# A fitted model's guesses for real and hypothetical materials (not simulated directly)

| formula | symmetry | method | B<sub>0</sub> [GPa] |
|---|---|---|---|
| monoclinic SrMg<sub>9</sub>Ga<sub>3</sub> | C2/m, monoclinic | ML-r²SCAN | 43.2 |
| rhombohedral Al<sub>6</sub>WO<sub>12</sub> | R-3, rhombohedral | ML-r²SCAN | 242 |